Rough figures, taken from calculations and perturbed at random

approximate HSE run on monoclinic HfO₂ (P2₁/c), Ti_Hf–Y_Hf complex (remark: the host may rearrange around Ti_Hf–Y_Hf(+1)) finished: transition level below conduction band (+1/0) = 5.04 eV
approximate HSE run on 2H-WS2 (P63/mmc), N on S's site next to O on S's site finished: binding energy (positive if they attract) (N_S(-1) + O_S(0) → N_S–O_S(-1)) = 0.51 eV
approximate HSE run on anatase TiO₂, Y_Ti–Y_Ti complex finished: transition level above valence band (0/-1) = 0.6 eV
approximate HSE run on Ge, Al_Ge–As_Ge complex finished: binding energy (positive if they attract) (Al_Ge(-1) + As_Ge(+1) → Al_Ge–As_Ge(0)) = 0.58 eV